ML estimates for known or invented materials (not calculations).

According to ML-r2SCAN and PBEsol+U, CaPr2MnSe5 [I4/mcm] has an ionic dielectric constant of 16.5.
At the ML-r2SCAN level, ZnCrN6Cl2 [Pmn21] shows an elastic anisotropy (universal index) of 2.78.